# Approximate values from a learned model for materials that may not exist (not first-principles results)

1. Y2OsIr3 [R-3m], neutral Y vacancy, Y-rich: ML-r2SCAN formation energy 3.7 eV